Estimates, from a fitted model

ML-estimated Debye temperature θ_D [kelvins]
SnBiP is 169
MoRh2As12 is 362
Ba2Zn2Sb2O is 220
Cs7Al3O8 is 217
Bi0.78Sb0.22 is 129
IrZr6As4 is 325
GdPdGa2 is 271
Sr2ZrCo4Si5 is 414
NiIr3B2 is 315
Sr2CuTe0.78W0.22O6 is 396
Cu5Sn2Al is 294
Mo5Si1.46P1.54 is 397
BaPSn is 219
AlBAs2K5NO9 is 339
Tl2Ir3O9 is 317
LuPdGe is 263
BaFe2Te2HO9 is 322
Ba2GdIrO6 is 370
MgCo3N is 461
LaCrPb3 is 134
Co2SnPd is 315
TiFeCu4 is 371
La2Ni3Ge5 is 334
NdNbS is 276
CeNiB3O7 is 663
K0.8YbNa0.2Bi is 143
orthorhombic SrDyAgS3 (Cmcm) is 263
La2Fe5Ni4 is 274
Ti0.96VCd0.04 is 289
BaSn2.9In0.1 is 188
Ba3ZnCuPF7 is 290
In0.96Hg0.04 is 121